Within ML-DFT-r2SCAN, Ti4CO3 in Pm-3m is found to have a bulk modulus B0 of 241 GPa.

Within ML-DFT-r2SCAN, Sc2PtCuAg4 in Amm2 is found to have a bulk modulus B0 of 115 GPa.

Sc4Rh5Cu in P4/mmm was studied in ML-DFT-r2SCAN, where its bulk modulus B0 equals 159 GPa.

Within ML-DFT-r2SCAN, Ti3Al3In4Ge2Ru6 in P-3m1 is found to have a bulk modulus B0 of 150 GPa.

Sr2PtTiO6 in P21/c was studied in ML-DFT-r2SCAN, where its bulk modulus B0 equals 185 GPa.

Within ML-DFT-r2SCAN, Sr2Pt4Ge3Sb in Cmmm is found to have a bulk modulus B0 of 105 GPa.

Within ML-DFT-r2SCAN, Sc2Cu2Zn in Immm is found to have a bulk modulus B0 of 96 GPa.

Within ML-r2SCAN+U, LiGa5SiO10 in Pnma is found to have a bulk modulus B0 of 150 GPa.

Sr8BiSbPd2Se9 in Cm was studied in ML-DFT-r2SCAN, where its bulk modulus B0 equals 43.7 GPa.

Within ML-r2SCAN+rVV10, BaSr2Si3O9 in P-1 is found to have a bulk modulus B0 of 78 GPa.

Within ML-DFT-PBEsol, Ti3ZnNi4GeIr4Pt3 in Pbcm is found to have a bulk modulus B0 of 255 GPa.

Within ML-r2SCAN+rVV10, LiMg3Pd3GeSb2 in Imm2 is found to have a bulk modulus B0 of 90 GPa.